At the ML-r2SCAN+rVV10 level, amorphous Si64Sb27Al9 oxide (remark: a learned potential made the glass) shows an avg. bond length of 1.743 Å.

At the ML-r2SCAN+rVV10 level, non-crystalline Si–Al–Sr–O–N (27.4 at.% Si, 14.1 at.% Al, 2.6 at.% Sr, 10.6 at.% O and 45.3 at.% N) (remark: a learned potential made the glass) shows an avg. bond length of 1.874 Å.

At the ML-r2SCAN+rVV10 level, non-crystalline Ta–Ge–Zn–O (26.1 at.% Ta, 2.1 at.% Ge, 1.2 at.% Zn and 70.6 at.% O) (remark: a learned potential made the glass) shows an avg. bond length of 1.947 Å.

At the ML-r2SCAN+rVV10 level, amorphous Sn27Sb73 (remark: a learned potential made the glass) shows an avg. bond length of 2.935 Å.

At the ML-r2SCAN+rVV10 level, non-crystalline In19.2Ga14.2Zn8.3O58.3 (remark: a learned potential made the glass) shows an avg. bond length of 2.046 Å.

According to ML-r2SCAN+rVV10, non-crystalline Hf–Lu–Si–O (24.9 at.% Hf, 7.6 at.% Lu, 2.1 at.% Si and 65.4 at.% O) (remark: a learned potential made the glass) has an avg. bond length of 2.118 Å.

According to ML-r2SCAN+rVV10, amorphous Si61Ga39 oxynitride with 9% N (remark: a learned potential made the glass) has an avg. bond length of 1.737 Å.

According to ML-r2SCAN+rVV10, non-crystalline Si–B–In–O–N (18.9 at.% Si, 14.9 at.% B, 6.4 at.% In, 39.4 at.% O and 20.3 at.% N) (remark: a learned potential made the glass) has an avg. bond length of 1.735 Å.

According to ML-r2SCAN+rVV10, non-crystalline SiBN:H (16 at.% Si, 41 at.% B, 30 at.% N and 13 at.% H, 2.786 g/cm3) (remark: a learned potential made the glass) has an avg. bond length of 1.715 Å.

According to ML-r2SCAN+rVV10, amorphous As44Mg30W26 oxide (remark: a learned potential made the glass) has an avg. bond length of 1.869 Å.

According to ML-r2SCAN+rVV10, non-crystalline B–Si–Al–O–N (21.4 at.% B, 12.8 at.% Si, 7 at.% Al, 40 at.% O and 18.8 at.% N) (remark: a learned potential made the glass) has an avg. bond length of 1.575 Å.

At the ML-r2SCAN+rVV10 level, amorphous Ge42As16Te31Se11 (remark: a learned potential made the glass) shows an avg. bond length of 2.580 Å.

At the ML-r2SCAN+rVV10 level, non-crystalline Si–B–Ti–Sr–O (21.3 at.% Si, 6.7 at.% B, 4.3 at.% Ti, 3.2 at.% Sr and 64.5 at.% O) (remark: a learned potential made the glass) shows an avg. bond length of 1.768 Å.

According to ML-DFT-r2SCAN, a-CoGaMo (atomic ratio Co:Ga:Mo = 67:29:4) (remark: a learned potential made the glass) has an avg. bond length of 2.565 Å.

According to ML-r2SCAN+rVV10, non-crystalline Si–Al–Ge–O (16.8 at.% Si, 9.4 at.% Al, 8.7 at.% Ge and 65.1 at.% O) (remark: a learned potential made the glass) has an avg. bond length of 1.689 Å.

At the ML-r2SCAN+rVV10 level, amorphous As35Sb17Se37Te11 (remark: a learned potential made the glass) shows an avg. bond length of 2.573 Å.